Estimated by a model fitted to DFT

[ML-estimated r²SCAN+rVV10] tetragonal TiAl3 (101)/cubic ScAuSn (110) interface (remark: this method failed a lab check: work of separation): W_sep = 2.71 J m⁻²
[ML-estimated r²SCAN+rVV10] bcc Mo (111)/orthorhombic TlF3 (101) interface (remark: this method failed a lab check: work of separation): W_sep = 4.63 J m⁻²